Surrogate-model predictions

GeTe(110) (Fm-3m) deposited on Zn2SnO4(010) (Imma) [spinel (110)]; surrogate r2SCAN+rVV10; ideal work of separation (W_sep) 1.4 J/m2
Ni3P(110) (I-4) deposited on TmAu(110) (Pm-3m); surrogate r2SCAN+rVV10; ideal work of separation (W_sep) 2.9 J/m2
Cu2CdSiS4(010) (Pmn21) deposited on Bi2O2Se(101) (I4/mmm); surrogate r2SCAN+rVV10; ideal work of separation (W_sep) 0.4 J/m2
RuO2(100) (P42/mnm) deposited on NbRh3(110) (Pm-3m); surrogate r2SCAN+rVV10; ideal work of separation (W_sep) 3.5 J/m2
Ta(110)/WB(110) (α-MoB structure); surrogate r2SCAN+rVV10 (remark: this method has passed no lab check, and failed one on pairs that react); separation work 5 J/m2
NiSi(001) (Pnma) deposited on YZn(100) (Pm-3m); surrogate r2SCAN+rVV10; ideal work of separation (W_sep) 3.8 J/m2
ErMg(111) (Pm-3m) deposited on PrPt2(111) (Fd-3m); surrogate r2SCAN+rVV10; ideal work of separation (W_sep) 3.5 J/m2
HoRh(100) (Pm-3m) deposited on KNdTe2(0001) (R-3m); surrogate r2SCAN+rVV10 (remark: this method failed a lab check: work of separation); ideal work of separation (W_sep) 0.4 J/m2